Machine-learning estimates, not calculations

compound & symmetry & case & functional & remark & energy of the +3/-1 transition below the conduction band bottom [eV] \\
\hline
HfO2 & Pca21 & complex of phosphorus in place of one oxygen atom and a vacancy on the hafnium site & surrogate HSE06 & shallow levels aren't counted & 3.37 \\